| Compound | Space group | System | Method | Ionization potential [eV] |
|---|---|---|---|---|
| Hf3O3P2(110) surface | Cmcm | from the bulk band edges | ML-HSE06 hybrid DFT | 5.24 |
| K3Sc(PO4)2(0001) surface | P-3 | from the bulk band edges | ML-r2SCAN meta-GGA | 5.56 |
| BaHf(AsO4)2(10-10) surface | P-3 | from the bulk band edges | ML-HSE06 hybrid DFT | 9.46 |
| Sr4Hf3O10(100) surface | I4/mmm | from the bulk band edges | ML-HSE06 hybrid DFT | 5.38 |
| Sr3TaAuF14 | P2/c | (010) surface, from the bulk band edges | ML-r2SCAN+rVV10 | 8.63 |
| AgB5O3NH4S | C2 | (101) surface, from the bulk band edges | ML-r2SCAN+rVV10 | 6.01 |
| indium tantalate (InTaO4) | Pnc2 | (010) slab, from the bulk band edges | ML-HSE06 hybrid DFT | 8.87 |
| Ag4GeRuO6(011) surface | P212121 | from the bulk band edges | ML-r2SCAN meta-GGA | 5.33 |
| CdAl2O6(001) surface | P42/mnm | from the bulk band edges | ML-HSE06 hybrid DFT | 6.06 |
| Zn2ScGaO5(10-10) surface | P63/mmc | from the bulk band edges | ML-HSE06 hybrid DFT | 7.09 |
| CaSnAsP(010) surface | Cc | from the bulk band edges | ML-HSE06 hybrid DFT | 4.55 |
| BaCu2Si4Bi3Te4S9(010) surface | P21/c | from the bulk band edges | ML-r2SCAN meta-GGA | 5.16 |